Machine-learning estimates, not calculations

[ML-r2SCAN+rVV10] TaN(10-10) [P-6m2] on top of sillenite-type Bi12SiO20(110) (remark: this method failed a lab check: work of separation): work of separation = 1.1 J/m^2
[ML-r2SCAN+rVV10] F-43m AlP(100) on I4/mmm Ba2PbO4(001): work of separation = 1.3 J/m^2
[ML-r2SCAN+rVV10] cubic FeNi3(110) on top of cubic SrF2(111) (remark: this method failed a lab check: work of separation): work of separation = 0.91 J/m^2
[ML-r2SCAN+rVV10] I-4 InPS4(100) on Pnma PbCl2(101): work of separation = 0.39 J/m^2
[ML-r2SCAN+rVV10] P4mm PbTiO3(210) on P-4m2 AlInAs2(100) [zincblende (110)]: work of separation = 0.97 J/m^2
[ML-r2SCAN+rVV10] hexagonal WN(0001) on top of hexagonal NbSe2(0001): work of separation = 1.98 J/m^2
[ML-r2SCAN+rVV10] Im-3m Fe(100) on Pm-3m Sr3SnO(110): work of separation = 1.28 J/m^2
[ML-r2SCAN+rVV10] tetragonal WB(001) on top of hexagonal CdS(11-20) (remark: this method failed a lab check: work of separation): work of separation = 1.07 J/m^2
[ML-r2SCAN+rVV10] Fm-3m ZrC(100) on Pnna GeAsSe(001) (remark: this method failed a lab check: work of separation): work of separation = 0.5 J/m^2
[ML-r2SCAN+rVV10] hexagonal Ti2GaC(0001) on top of hexagonal Ru(10-10): work of separation = 5.85 J/m^2
[ML-r2SCAN+rVV10] ε-Ni3N(0001) on top of cubic NaCl(110) (remark: this method failed a lab check: work of separation): work of separation = 0.72 J/m^2
[ML-r2SCAN+rVV10] Pm-3m HfRu(100) on Fd-3m YIr2(111): work of separation = 4.13 J/m^2